formula, space group, system, theory, result
Li4MnMoO6, C2, -, ML-DFT-HSE06, estimated minimum direct band gap 1.79 eV
monoclinic LiHgPSe4, "Pc, #7", "(001) face, from the bulk band edges", ML-DFT-r2SCAN, conduction band minimum below the vacuum level 4.19 eV
MnMo4I8, F-43m, -, ML-DFT-HSE06, estimated minimum direct band gap 2.24 eV
monoclinic VRh3Zn2, "C2/m, #12", -, ML-DFT-r2SCAN, D(EF) 0.399 per eV per atom